ML-r2SCAN+U predicts that MoFeLaBaO6 (space group Pc) has a separation between the lowest conduction band and the next one of the same spin of 0.01 eV.
ML-r2SCAN+U gives LaTaV7NiO18 (space group P312) a separation between the lowest conduction band and the next one of the same spin of 0.01 eV.
ML-r2SCAN+U predicts that NbPuCrO6 (space group P4_2nm) has a separation between the lowest conduction band and the next one of the same spin of 0.00 eV.
ML-r2SCAN+U predicts that V3As6O20 (space group C2221) has a separation between the lowest conduction band and the next one of the same spin of 0.01 eV.
ML-r2SCAN+U gives Sc2VO5 (space group P212121) a separation between the lowest conduction band and the next one of the same spin of 0.00 eV.
ML-r2SCAN+rVV10 predicts that C12H12Cu3N8 (space group P-1) has a separation between the lowest conduction band and the next one of the same spin of 0.04 eV.
ML-r2SCAN+U gives MnMgLa2O6 (space group R-3) a separation between the lowest conduction band and the next one of the same spin of 0.19 eV.
ML-r2SCAN+U gives V5NaO12 (space group C2/c) a separation between the lowest conduction band and the next one of the same spin of 0.02 eV.
ML-r2SCAN+rVV10 predicts that Sn24H24Cl6Cu2N4O8 (space group P-1) has a separation between the lowest conduction band and the next one of the same spin of 0.10 eV.
ML-r2SCAN+U gives Cr3Bi2O12 (space group P2_1/m) a separation between the lowest conduction band and the next one of the same spin of 0.01 eV.
ML-r²SCAN gives Er3GdS6 (space group P2_1/m) a separation between the lowest conduction band and the next one of the same spin of 0.47 eV.
ML-r2SCAN+U predicts that MnY2Si4O12 (space group Cmme) has a separation between the lowest conduction band and the next one of the same spin of 0.76 eV.